# Output of a DFT surrogate

We ran ML-r²SCAN on Ni2AuGe4 (R-3m) and found that its bulk resistivity at room temperature is 14.9 μΩ-cm.
When GaBeLa (No. 194) is calculated with ML-GGA-PBEsol, the bulk resistivity at room temperature is 61 μΩ-cm.
We ran ML-r²SCAN on CoSc3Si2 (No. 62) and found that its bulk resistivity at room temperature is 141 μΩ-cm.
We ran ML-r²SCAN on Mg7Hf3N2 (No. 164) and found that its bulk resistivity at room temperature is 15.3 μΩ-cm.
When FeY3C3 (No. 63) is calculated with ML-GGA-PBEsol, the bulk resistivity at room temperature is 92 μΩ-cm.
We ran ML-r²SCAN on LaCuC14 (P6/mmm) and found that its bulk resistivity at room temperature is 11.0 μΩ-cm.
We ran ML-r²SCAN on ZrTiMo2N3 (Imma) and found that its bulk resistivity at room temperature is 42.7 μΩ-cm.
We ran ML-GGA-PBEsol on Fe2Y (No. 194) and found that its bulk resistivity at room temperature is 56 μΩ-cm.
We ran ML-r²SCAN on V3Cu2O9 (Cmmm) and found that its bulk resistivity at room temperature is 84 μΩ-cm.
When Ta2ScC3 (No. 71) is calculated with ML-r²SCAN, the bulk resistivity at room temperature is 20.3 μΩ-cm.
When ZrSc2C2 (No. 12) is calculated with ML-r²SCAN, the bulk resistivity at room temperature is 30.2 μΩ-cm.
We ran ML-r²SCAN on PbY2N (No. 194) and found that its bulk resistivity at room temperature is 25.3 μΩ-cm.
We ran ML-PBEsol + spin-orbit coupling on HfZrC2 (Fm-3m) and found that its bulk resistivity at room temperature is 15.4 μΩ-cm.
We ran ML-r²SCAN on ScCu4Be (P-6m2) and found that its bulk resistivity at room temperature is 14.7 μΩ-cm.
We ran ML-r²SCAN on Sr7Sc3H2 (No. 166) and found that its bulk resistivity at room temperature is 75 μΩ-cm.
When Al2Ag (No. 140) is calculated with ML-r²SCAN, the bulk resistivity at room temperature is 6.5 μΩ-cm.
We ran ML-GGA-PBEsol on Al3VCr2Si6 (P1) and found that its bulk resistivity at room temperature is 86 μΩ-cm.
We ran ML-GGA-PBEsol on NpP (Fm-3m) and found that its bulk resistivity at room temperature is 23.9 μΩ-cm.
When RuCuEr2 (No. 123) is calculated with ML-r²SCAN, the bulk resistivity at room temperature is 12.5 μΩ-cm.
We ran ML-r²SCAN on PtRu2IrCo2 (No. 12) and found that its bulk resistivity at room temperature is 24.5 μΩ-cm.
When LiC8 (No. 191) is calculated with ML-r²SCAN, the bulk resistivity at room temperature is 4.23 μΩ-cm.
When LuCuAs2 (P4/nmm) is calculated with ML-GGA-PBEsol, the bulk resistivity at room temperature is 17.7 μΩ-cm.
When InCuCa (No. 189) is calculated with ML-PBEsol + spin-orbit coupling, the bulk resistivity at room temperature is 21.4 μΩ-cm.
When TbPtIn (P-62m) is calculated with ML-r²SCAN, the bulk resistivity at room temperature is 48 μΩ-cm.